Estimates, from a fitted model

# ML-estimated bandgap [eV]; ML-estimated total thermal conductivity [W m⁻¹ K⁻¹]
Ca2ZnO4, 3.6 3.3
SrHoAgSe3, 2.2 1.0
Mn0.07TePb0.93, 0.39 1.6
Li2PtI6, 1.2 1.0
LiMg0.97Mn0.03As, 1.4 6.3
Gd11H6NO18, 4.8 1.7
Na2AgBr2Cl, 3.7 0.58
Zn0.31Hg0.69Se, 0.50 0.9